Machine-learning estimates, not calculations

crystal & method & remark & work of separation W_sep [J m-2] \\
\hline
cubic Cu (100) deposited on tetragonal PtS (101) & ML-estimated r2SCAN+rVV10 & this method failed a lab check: work of separation & 2.24 \\